# Surrogate-model predictions

ML-r2SCAN+rVV10 run on Ba2MgZnBi4 (I-4m2) finished: mass density = 7.58 g cm⁻³
ML-r2SCAN meta-GGA run on orthorhombic Au2RuO5 (Cmmm) finished: mass density = 8.67 g cm⁻³
ML-r2SCAN meta-GGA run on AlC (P-3) finished: mass density = 2.81 g cm⁻³
ML-r2SCAN+U run on Fe2GaMoO6 (R3) finished: mass density = 5.88 g cm⁻³
ML-r2SCAN meta-GGA run on triclinic TiTa2O7 (P-1) finished: mass density = 7.25 g cm⁻³
ML-r2SCAN meta-GGA run on monoclinic BaScW29Al4Ge2B32 (Cm) finished: mass density = 12.8 g cm⁻³
ML-r2SCAN meta-GGA run on RhAu4ZnGa2 (R-3m) finished: mass density = 14.3 g cm⁻³
ML-r2SCAN meta-GGA run on Sn3Y3Si4 (Amm2) finished: mass density = 5.40 g cm⁻³
ML-r2SCAN meta-GGA run on tetragonal TaMnAu6 (P4/mmm) finished: mass density = 17.1 g cm⁻³
ML-r2SCAN meta-GGA run on cubic Tl3CuF6 (Ia-3) finished: mass density = 7.29 g cm⁻³
ML-r2SCAN meta-GGA run on monoclinic Sc4PSb2Se (P2/m) finished: mass density = 4.97 g cm⁻³
ML-r2SCAN meta-GGA run on monoclinic Ca4Ga2N5 (C2/m) finished: mass density = 3.80 g cm⁻³